Compound  Space group  Functional  Reflectance at a wavelength of 450 nm [%]
CrCo2Si4NiRh8  I-4m2  ML-r²SCAN  54.9